Estimated by a model fitted to DFT

Pnma TiB(001) on Pm-3m NbO(100) was studied in ML-estimated r2SCAN+rVV10, where its interfacial work of separation equals 5.89 J m⁻².